{"compound": "Co2SnF8", "space_group": "Pbcm, No. 57", "method": "ML-DFT-r2SCAN", "hole mass [m_e]": 34}
{"compound": "Ti(PbO3)2", "space_group": "P2_1/c, No. 14", "method": "ML-DFT-r2SCAN", "hole mass [m_e]": 3.4}